# Neural-network predictions for possibly hypothetical materials

Compound; Space group; Functional; Result
CaV(CO₃)₂; R3̄; ML-r2SCAN+U; vibrational free energy (200 K) 96.3 meV/atom
CaTiAlGeO₆; R3m; ML-r2SCANh, of the electrons alone, at long wavelengths; refractive index 1.91